Zr2InN(0001) [P63/mmc] grown on PbS(111) [Fm-3m]; ML-r2SCAN+rVV10 (remark: this method failed a lab check); work of separation: 2.72 J m⁻²
Rh(100) [Fm-3m] grown on PdS(001) [P42/m]; ML-r2SCAN+rVV10 (remark: this method failed a lab check); work of separation: 2.96 J m⁻²
R-3m CuAlO2(01-12) on Cmcm CaAg(001); ML-r2SCAN+rVV10 (remark: this method failed a lab check); work of separation: 1.20 J m⁻²
SnO(001) [P4/nmm] grown on MoSe2(0001) [P63/mmc]; ML-r2SCAN+rVV10 (remark: this method failed a lab check); work of separation: 0.28 J m⁻²
I4/mmm BaO2(110) on F-43m CdS(110); ML-r2SCAN+rVV10 (remark: this method failed a lab check); work of separation: 0.51 J m⁻²
NaHF2(01-12) [R-3m] grown on ZrO2(111) [Fm-3m]; ML-r2SCAN+rVV10 (remark: this method failed a lab check); work of separation: 0.63 J m⁻²
R-3c Ti2O3(0001) on I41/amd YPO4(110); ML-r2SCAN+rVV10 (remark: this method failed a lab check); work of separation: 1.09 J m⁻²
Zr2Se(100) [Pnnm] grown on AcH2(111) [Fm-3m]; ML-r2SCAN+rVV10 (remark: this method failed a lab check); work of separation: 1.33 J m⁻²
ZnGeAs2(110) [I-42d] grown on TiO2(112) [I41/amd]; ML-r2SCAN+rVV10 (remark: this method failed a lab check); work of separation: 0.54 J m⁻²
Cr3C2(001) [Pnma] grown on YN(100) [Fm-3m]; ML-r2SCAN+rVV10 (remark: this method failed a lab check); work of separation: 2.24 J m⁻²
Au(111) [Fm-3m] grown on GdScO3(110) [Pnma]; ML-r2SCAN+rVV10 (remark: this method failed a lab check); work of separation: 0.98 J m⁻²
Pb(100) [Fm-3m] grown on MgSiN2(010) [Pna21]; ML-r2SCAN+rVV10 (remark: this method failed a lab check); work of separation: 0.76 J m⁻²
Sn(110) [I41/amd] grown on TaAs2(10-1) [C2/m]; ML-r2SCAN+rVV10 (remark: this method failed a lab check); work of separation: 1.13 J m⁻²
MgTiO3(10-14) [R-3] grown on Sr3GaN3(0001) [P63/m]; ML-r2SCAN+rVV10 (remark: this method failed a lab check); work of separation: 1.19 J m⁻²
Nd2S3(101) [Pnma] grown on MgSe(100) [Fm-3m]; ML-r2SCAN+rVV10 (remark: this method failed a lab check); work of separation: 0.59 J m⁻²
NiSb2(110) [Pnnm] grown on BaSnF6(01-12) [R-3], lattice match 3; ML-r2SCAN+rVV10 (remark: this method failed a lab check); work of separation: 0.27 J m⁻²
AlGaAs2(100) [P-4m2] [zincblende (110)] grown on PbTiO3(100) [P4mm]; ML-r2SCAN+rVV10 (remark: this method failed a lab check); work of separation: 1.05 J m⁻²
AlInP2(100) [P-4m2] [zincblende (110)] grown on NaBr(110) [Fm-3m]; ML-r2SCAN+rVV10 (remark: this method failed a lab check); work of separation: 0.68 J m⁻²
Co(0001) [P63/mmc] grown on TiGe2(010) [Fddd]; ML-r2SCAN+rVV10 (remark: this method failed a lab check); work of separation: 3.18 J m⁻²
RbF(100) [Fm-3m] grown on Cu3NbS4(100) [P-43m]; ML-r2SCAN+rVV10 (remark: this method failed a lab check); work of separation: 0.67 J m⁻²
R-3c Ba3W2O9(11-20) on R-3m Sr2NI(0001); ML-r2SCAN+rVV10 (remark: this method failed a lab check); work of separation: 0.25 J m⁻²
I4/mmm In(110) on Fm-3m CaS(100); ML-r2SCAN+rVV10 (remark: this method failed a lab check); work of separation: 0.48 J m⁻²
PdHg(101) [P4/mmm] grown on MgTe2O5(010) [Pbcn]; ML-r2SCAN+rVV10 (remark: this method failed a lab check); work of separation: 0.54 J m⁻²
Fm-3m Co2FeAl(110) on P212121 GeF2(011); ML-r2SCAN+rVV10 (remark: this method failed a lab check); work of separation: 1.02 J m⁻²
ZrNi3(10-10) [P63/mmc] grown on La2O3(01-11) [P-3m1], lattice match 3; ML-r2SCAN+rVV10 (remark: this method failed a lab check); work of separation: 1.75 J m⁻²
SrPd2(111) [Fd-3m] grown on Bi2O3(10-1) [P21/c]; ML-r2SCAN+rVV10 (remark: this method failed a lab check); work of separation: 1.74 J m⁻²
Fm-3m Ac(111) on F-43m ZnTe(111)A, fit 4; ML-r2SCAN+rVV10 (remark: this method failed a lab check); work of separation: 1.67 J m⁻²
Fm-3m KH(100) on I41/a SrZnF4(001); ML-r2SCAN+rVV10 (remark: this method failed a lab check); work of separation: 0.61 J m⁻²
LaGa2(0001) [P6/mmm] grown on CuScO2(10-10) [P63/mmc]; ML-r2SCAN+rVV10 (remark: this method failed a lab check); work of separation: 1.70 J m⁻²
AlGaN2(100) [Pmc21] [wurtzite (11-20)] grown on W(110) [Im-3m]; ML-r2SCAN+rVV10 (remark: this method failed a lab check); work of separation: 3.24 J m⁻²
SrZrO3(110) [Pm-3m] grown on InP(111)B [F-43m]; ML-r2SCAN+rVV10 (remark: this method failed a lab check); work of separation: 1.10 J m⁻²
Ti2O(01-11) [P-3m1] grown on NaF(100) [Fm-3m]; ML-r2SCAN+rVV10 (remark: this method failed a lab check); work of separation: 0.52 J m⁻²